Machine-learning estimates (not first-principles results):

When oxygen vacancy (V_O) diffusion in Na2La2Cu(BO3)3 (Ima2) (ion charge: -2, path: the easiest) is calculated with ML-HSE06 on a learned potential's paths, the migration energy ΔEm is 0.6 eV.

We ran ML-r²SCAN+rVV10 with HSE06 band edges on trigonal Sm2O2S(0001)/rhombohedral KNdS2(0001) (remark: 4f levels left out) and found that its valence-band offset (Sm2O2S minus KNdS2) is -2.7 eV.

We ran ML-r²SCAN+rVV10 on a-Sr36.5Zn13.5O50 (remark: a learned potential made the glass) and found that its Young's modulus is 57 GPa.

When lead replacing bismuth (PbBi) in BiYTe3 (R3m) is calculated with ML-r²SCAN+rVV10 with HSE06 band edges (remark: further charges may be stable), the (0/−1) CTL above the VBM is 0.0 eV.